Surrogate-model predictions

Task: estimate the ML-HSE result for the (Sn(Hf) + Mo(Hf)) complex in o-HfO2 in Pca2_1 (remark: shallow levels aren't counted).
Answer: (5−/4−) charge transition level above the VBM 5.47 eV